ML estimates for real and hypothetical materials.

ML-r2SCAN, quasi-harmonic to first order run on Ga3ErY3LaO12 [P2/m, No. 10] finished: mean linear thermal expansion at 300 K by r2SCAN = 8.4 10⁻⁶/K